Machine-learning estimates, not calculations

Task: estimate the ML-estimated r2SCAN+rVV10 result for Fe(111) covered by Pt3Ge(101).
Answer: interface separation energy 4 J/m²

Q: What does ML-estimated r2SCAN+rVV10 give for ThCl4(001) covered by Nb2Se9(001)?
A: The interface separation energy is 0.2 J/m².

Task: estimate the ML-estimated r2SCAN+rVV10 result for Rh2O3(001) covered by Au(100) (remark: this method failed a lab check: work of separation).
Answer: interface separation energy 1.9 J/m²

Q: What does ML-estimated r2SCAN+rVV10 give for cubic CdSe(110) covered by Ta5Ge3(110) (remark: this method failed a lab check: work of separation)?
A: The interface separation energy is 2 J/m².

Q: What does ML-estimated r2SCAN+rVV10 give for Fm-3m Al(100) on P42/mnm CoGa3(100)?
A: The interface separation energy is 2.5 J/m².

Q: What does ML-estimated r2SCAN+rVV10 give for AgLaOS(001) covered by TiRu(100) (remark: this method failed a lab check: work of separation)?
A: The interface separation energy is 2.7 J/m².

Task: estimate the ML-estimated r2SCAN+rVV10 result for CaNb2O6(010) covered by cubic ZrO2(110).
Answer: interface separation energy 2 J/m²

Task: estimate the ML-estimated r2SCAN+rVV10 result for NbGe2(10-10) covered by TiTe2(0001).
Answer: interface separation energy 1.2 J/m²

Task: estimate the ML-estimated r2SCAN+rVV10 result for CuAlS2(110) covered by KCl(110).
Answer: interface separation energy 0.5 J/m²

Q: What does ML-estimated r2SCAN+rVV10 give for Sr3GeO(100) covered by cubic CdSe(110)?
A: The interface separation energy is 1.1 J/m².

Q: What does ML-estimated r2SCAN+rVV10 give for Ni(100) covered by PtGe(101)?
A: The interface separation energy is 3.5 J/m².

Q: What does ML-estimated r2SCAN+rVV10 give for RbO(001) covered by ScNi2(111) (remark: this method failed a lab check: work of separation)?
A: The interface separation energy is 0.5 J/m².